Output of a DFT surrogate for possibly hypothetical materials (not calculations)

We ran ML-r2SCAN on scandium in aluminum at 850 K and found that its GB segregation free energy is -0.36 eV. When the (010) Zn$_{4}$MnSe$_{5}$ surface (Cm, no. 8) (from the bulk band edges) is calculated with ML-r2SCAN+rVV10, the ionization potential (IP) is 5.88 eV. We ran ML-r2SCAN on Fe and In on each other's sites in Fe2In (Pnma) (charge: 0) and found that its antisite pair formation energy (nearby sites) is 0.91 eV. We ran ML-r2SCAN on the (110) Nb$_{5}$Cu$_{2}$ surface (I4/mmm, no. 139) and found that its OH adsorption energy (r2SCAN) is -2.05 eV. When Rb$_{2}$PaHg$_{8}$Cl$_{20}$ (P4$_{2}$/nmc, no. 137) is calculated with ML-r2SCAN+rVV10, the hole mass is 19.9 m0. When the (110) CaO surface (Fm-3m, no. 225) is calculated with ML-r2SCAN+rVV10, the ionization potential (IP) is 4.16 eV. When Cs$_{2}$K$_{2}$Te$_{3}$SeS$_{2}$ (P2$_{1}$/m, no. 11) is calculated with ML-G0W0 with spin-orbit coupling, the estimated E$_{g}$ is 1.90 eV. We ran ML-r2SCAN on AgZn2TeO6 (C2) and found that its E$_{form}$ is -1.10 eV per atom.